Machine-learning estimates, not calculations

Crystal & Method & Remark & Interface separation energy [J/m2] \\
\hline
RbLaO$_2$ (10$\bar{1}$4) (R$\bar{3}$m) covered by TbMg (100) (Pm$\bar{3}$m) & estimated r²SCAN+rVV10 & this method failed a lab check: work of separation & 1.51 \\
Co$_3$O$_4$ (100) (Fd$\bar{3}$m) covered by ThOTe (001) (P4/nmm) & estimated r²SCAN+rVV10 & - & 1.8 \\
HfGe$_2$ (010) (Cmcm) covered by Ag$_2$F (10$\bar{1}$0) (P$\bar{3}$m1) & estimated r²SCAN+rVV10 & - & 2.44 \\
LiPd (10$\bar{1}$0) (P$\bar{6}$m2) covered by CoSi (100) (P2$_1$3) & estimated r²SCAN+rVV10 & - & 3.09 \\
P42/mnm CoGa3(100) on P213 CoSi(110) & estimated r²SCAN+rVV10 & - & 2.97 \\
Fd-3m LuIr2(100) on P42/n Zr3Si(110) & estimated r²SCAN+rVV10 & - & 4.4 \\
LaLuO$_3$ (100) (Pnma) covered by Mo$_2$B (001) (I4/mcm) & estimated r²SCAN+rVV10 & this method failed a lab check: work of separation & 2.03 \\
Zr$_3$Te (100) (I$\bar{4}$) covered by ErMg (100) (Pm$\bar{3}$m) & estimated r²SCAN+rVV10 & - & 2.34 \\
ZnSnF$_6$ (01$\bar{1}$2) (R$\bar{3}$) covered by PdCoO$_2$ (0001) (R$\bar{3}$m) & estimated r²SCAN+rVV10 & this method failed a lab check: work of separation & 1 \\
Ag$_3$Sn (100) (Pmmn) covered by CoSn (20$\bar{2}$1) (P6/mmm) & estimated r²SCAN+rVV10 & - & 1.75 \\
SrTl (110) (Pm$\bar{3}$m) covered by PtAl (110) (P2$_1$3) & estimated r²SCAN+rVV10 & - & 2.19 \\
Cmcm YGe3(010) on Fd-3m ScNi2(100) & estimated r²SCAN+rVV10 & - & 3.12 \\
SnO$_2$ (100) (P4$_2$/mnm) covered by CdAs$_2$O$_6$ (10$\bar{1}$1) (P$\bar{3}$1m) & estimated r²SCAN+rVV10 & - & 1.25 \\
I4/m Nb4N5(001) on F-43m ThNiSn(110) & estimated r²SCAN+rVV10 & this method failed a lab check: work of separation & 2.1 \\
YScO$_3$ (100) (Pnma) covered by CdZnTe$_2$ (100) (P$\bar{4}$m2) [zincblende (110)] & estimated r²SCAN+rVV10 & - & 0.53 \\
Pm-3m PdCu3(100) on Fm-3m ZrB12(100) & estimated r²SCAN+rVV10 & - & 3.8 \\
AlN (0001)B (P6$_3$mc) covered by Zn$_2$SnO$_4$ (101) (Imma) [spinel (111)] & estimated r²SCAN+rVV10 & - & 3.1 \\
Cs$_2$S (001) (Pnma) covered by ZnO (10$\bar{1}$0) (P6$_3$mc) & estimated r²SCAN+rVV10 & - & 0.73 \\
Co$_2$Al$_9$ (101) (P2$_1$/c) covered by TiSi (001) (Pnma) & estimated r²SCAN+rVV10 & - & 3.36 \\
Bi$_2$Te$_2$S (0001) (R$\bar{3}$m) covered by CaMg$_2$Bi$_2$ (0001) (P$\bar{3}$m1) & estimated r²SCAN+rVV10 & - & 0.38 \\
Nb$_3$Au (100) (Pm$\bar{3}$n) covered by Mo$_2$GaC (0001) (P6$_3$/mmc) & estimated r²SCAN+rVV10 & - & 5.1 \\
P42/mnm IrO2(100) on Im-3m Na(100) & estimated r²SCAN+rVV10 & - & 2.55 \\
Ti$_5$Al$_2$C$_3$ (0001) (R$\bar{3}$m) covered by VRh$_3$ (110) (Pm$\bar{3}$m) & estimated r²SCAN+rVV10 & - & 5.24 \\
Nb$_2$GaC (0001) (P6$_3$/mmc) covered by Dy (10$\bar{1}$0) (P6$_3$/mmc) & estimated r²SCAN+rVV10 & - & 3.16 \\